Surrogate-model predictions

3C-silicon carbide, diffusion of silicon-site tin via silicon vacancies, doubly positive
functional: ML-predicted HSE06
migration barrier: 7.57 eV

bixbyite scandium oxide, Ta_i diffusion, doubly positive
functional: ML-estimated r2SCAN
migration barrier: 2.33 eV

orthorhombic disilicon dinitride oxide, I_i diffusion, singly negative
functional: ML-r2SCAN
migration barrier: 0.78 eV

rhombohedral lithium tantalate, La_i diffusion, triply positive
functional: ML-estimated r2SCAN
migration barrier: 3.07 eV